Machine-learning estimates, not calculations

{"formula": "Re-terminated ReB2 (0001)/V (110) interface", "xc": "ML-r2SCAN+rVV10", "remark": "this method has passed no lab check, and failed one on pairs that react", "W_sep [J/m²]": 6.05}